Surrogate-model predictions for known or invented materials.

ML-r2SCAN+rVV10 with HSE06 band edges run on Fddd TiSi2(001) on R-3c Al2O3(0001) (remark: this method failed a lab check) finished: electron barrier = 4.08 eV
ML-r2SCAN+rVV10 with HSE06 band edges run on hexagonal Zr₅Al₃C(101̄0)/orthorhombic NiFe₂O₄(100) [spinel (110)] (remark: this method failed a lab check) finished: electron barrier = 0.84 eV
ML-r2SCAN+rVV10 with HSE06 band edges run on body-centered tetragonal In(101)/trigonal SrZn₂As₂(0001) (remark: this method failed a lab check) finished: electron barrier = 0.70 eV
ML-r2SCAN+rVV10 with HSE06 band edges run on rutile RuO₂(100)/monoclinic Al₂O₃(100) (remark: this method failed a lab check) finished: electron barrier = 4.17 eV
ML-r2SCAN+rVV10 with HSE06 band edges run on C40 NbGe₂(0001)/cubic RbF(100) (remark: this method failed a lab check) finished: electron barrier = 1.68 eV
ML-r2SCAN+rVV10 with HSE06 band edges run on TiSi₂(010) (Cmcm)/hexagonal GaN(112̄0) (remark: this method failed a lab check) finished: electron barrier = 0.77 eV
ML-r2SCAN+rVV10 with HSE06 band edges run on rutile RuO₂(100)/monoclinic ZrO₂(110), lattice match 2 (remark: this method failed a lab check) finished: electron barrier = 2.97 eV
ML-r2SCAN+rVV10 with HSE06 band edges run on P6/mmm YSi2(10-10) on Fm-3m NaCl(100) (remark: this method failed a lab check) finished: electron barrier = 3.01 eV
ML-r2SCAN+rVV10 with HSE06 band edges run on cubic YZn(110)/cubic CrN(100) (remark: this method failed a lab check) finished: electron barrier = 0.43 eV
ML-r2SCAN+rVV10 with HSE06 band edges run on hexagonal WC(101̄1)/zircon-type HfSiO₄(100) (remark: this method failed a lab check) finished: electron barrier = 2.40 eV
ML-r2SCAN+rVV10 with HSE06 band edges run on Fddd TiGe2(010) on R-3m YOF(0001) (remark: this method failed a lab check) finished: electron barrier = 2.71 eV
ML-r2SCAN+rVV10 with HSE06 band edges run on B2 YAg(111)/cubic Dy₂O₃(110) (remark: this method failed a lab check; 4f levels left out) finished: electron barrier = 0.89 eV
ML-r2SCAN+rVV10 with HSE06 band edges run on tetragonal YSi₂(001)/monoclinic ZrS₃(001) (remark: this method failed a lab check) finished: electron barrier = 0.18 eV
ML-r2SCAN+rVV10 with HSE06 band edges run on CsCl-type TmTl(100)/A-type Nd₂O₃(011̄1) (remark: this method failed a lab check; 4f levels left out) finished: electron barrier = 0.73 eV
ML-r2SCAN+rVV10 with HSE06 band edges run on orthorhombic Fe₃C(110)/triclinic HfZrO₄(110) [baddeleyite (110)] (remark: this method failed a lab check) finished: electron barrier = 1.76 eV
ML-r2SCAN+rVV10 with HSE06 band edges run on Fm-3m Al(111) on Cmcm Ta3N5(001) (remark: this method failed a lab check) finished: electron barrier = 0.15 eV
ML-r2SCAN+rVV10 with HSE06 band edges run on Pbcn FeAl3Si2(001) on P63mc AlN(0001)A (remark: this method failed a lab check) finished: electron barrier = 2.43 eV
ML-r2SCAN+rVV10 with HSE06 band edges run on D022 NbGa₃(112)/tetragonal SnO₂(101), lattice match 3 (remark: this method failed a lab check) finished: electron barrier = -0.10 eV
ML-r2SCAN+rVV10 with HSE06 band edges run on fcc Cu(100)/hexagonal WSe₂(0001) (remark: this method failed a lab check) finished: electron barrier = 0.52 eV
ML-r2SCAN+rVV10 with HSE06 band edges run on tetragonal TaO₂(100)/rhombohedral Ga₇Te₁₀(011̄2) (remark: this method failed a lab check) finished: electron barrier = 0.74 eV
ML-r2SCAN+rVV10 with HSE06 band edges run on L21 Co₂FeAl(110)/monoclinic Cu₂SiS₃(010) (remark: this method failed a lab check) finished: electron barrier = 1.33 eV
ML-r2SCAN+rVV10 with HSE06 band edges run on fcc Pt(110)/cubic CdS(100) (remark: this method failed a lab check) finished: electron barrier = 0.74 eV
ML-r2SCAN+rVV10 with HSE06 band edges run on cubic BaMoO₃(100)/cubic SrS(100), lattice match 2 (remark: this method failed a lab check) finished: electron barrier = 1.40 eV
ML-r2SCAN+rVV10 with HSE06 band edges run on bcc Ta(100)/tetragonal Y₂Ge₂O₇(001), lattice match 2 (remark: this method failed a lab check) finished: electron barrier = 1.04 eV